Every entry in this file is a machine-learned estimate of what the listed functional would return, not a calculated or measured result. Some random noise has been added.

The table lists the ML-HSE06 pair stabilization energy (energy saved by combining two neutral defects into a neutral complex) for the Sb-on-Si substitution and one Pd atom in an interstitial position in adjacent positions in the SiGe, ordered as zinc blende (the real alloy is random) lattice as about 0.6 eV.
The predicted binding energy (neutral pair relative to its separate neutral parts, positive if bound) for the H_i defect with interstitial Fe as its nearest neighbour in rutile TiO2, using ML-HSE06, is 0.5 eV.
Question: For the 1NN complex of Bi at a site normally held by O with one Li atom in an interstitial position in Al2O3 (R-3c) (remark: all defects neutral), what is the defect-defect binding energy in ML-HSE06? Answer: 3.18 eV.
According to ML-r2SCAN, the interface segregation energy for the H_i defect in the interfacial region of Ni2Si/Ge(110) (remark: an idealized interface) equals about -1.2 eV.
Question: For Te on the Si sublattice at an interface site in the NiAs/SiGe(001) stack (remark: an idealized interface), what is the segregation energy per atom (most stable interface position minus a position inside the semiconductor) in ML-r2SCAN? Answer: about -2.14 eV.
The bulk-to-interface transfer energy (dopant energy at the best interface site minus that in the semiconductor) for the ZrVSi/SiGe(110) interface with one P atom in place of a host Si atom (remark: an idealized interface), according to ML-r2SCAN, is -2.31 eV.
Method: ML-HSE06; property: defect-defect binding energy; structure: La at a site normally held by B as a nearest neighbour of substitutional O on the As site in zinc-blende BAs (remark: all defects neutral); value: about 3.9 eV.
The predicted relaxed separation work (lower of the values for leaving the impurity on the film or on the substrate) for Nb(110) in contact with MgTiO3(10-14) (ilmenite structure) across an interface containing 13.3 Mn atoms per square nanometre (remark: not checked against measurements), using ML-r2SCAN, is about 1.84 J/m2.
Q: What is the ML-r2SCAN minimum segregation energy (interface minus semiconductor interior, at the most favourable site) for an extra Pt atom between lattice sites at the boundary between Ge(001) and a film of amorphous Ga2O3 (remark: an idealized interface; a learned potential made the glass)? A: -1.3 eV.
Applied to the TiN(001)/WC-ended ζ-Fe2N-type W2C(110) stack with B impurities at 2.5e14 cm⁻² between the layers (remark: this method has passed no lab check, and failed one on pairs that react), ML-r2SCAN+rVV10 gives the relaxed work of separation as about 2.5 J/m2.
System: Te at a site normally held by S as a nearest neighbour of an empty W lattice site in monolayer WS2; functional: ML-HSE06; defect binding energy (pair and separate parts all uncharged, positive means bound): 1.45 eV.
In the ML-HSE06 description of a vacancy with three Al and one Ga on neighbouring lattice sites in silicon (remark: all defects neutral), the total cluster binding energy is 5.0 eV.
The predicted neutral-pair binding energy for substitutional Cd on the Ge site directly beside the Y-on-Ge substitution in Ge, using ML-HSE06, is 1.44 eV.
Checked the ML-HSE06 binding energy (separated minus paired, all defects neutral) for the As-on-Zr substitution adjacent to Pd occupying one Zr site in monoclinic ZrO2 and got about 3.52 eV.
For the pair dissociation energy (energy needed to split the neutral pair into isolated neutral defects) for one Cu atom in an interstitial position and Cd at a site normally held by Ge in adjacent positions in the SiGe lattice, the ML-HSE06 value is about 1.9 eV.
At the ML-r2SCAN level, the interfacial segregation energy (energy at the preferred interface site, taking the semiconductor interior as zero) for Be substituting for Si at the boundary between Si(001) and a film of PtIn2 (remark: an idealized interface) is -2.1 eV.
